Estimates, from a fitted model

# ML-estimated band gap [electron volts]; ML-estimated thermal conductivity [W/(m K)]; ML-estimated Debye temperature [kelvins]; ML-estimated formation enthalpy [eV/atom]; ML-estimated Young modulus [GPa]
Cu2W0.3Mo0.7Se4 1.4 3.07 194 -0.37 43
K2.4Rb1.6ZnP2 1.6 1.27 191 -0.51 21
EuH6SNO10 3.4 1.85 315 -1.4 39
Na3NbS4 3.0 1.23 244 -1.3 28
PtC4S2Cl2 (C2/c) 2.3 3.00 165 0.04 17
Si0.5Al0.5Sb (F-43m) 1.2 14.2 249 -0.11 65
K3Ta3Ge2O13 4.2 1.85 412 -2.6 150
K3Y0.7Sc0.3P2O8 7.0 1.67 432 -2.9 74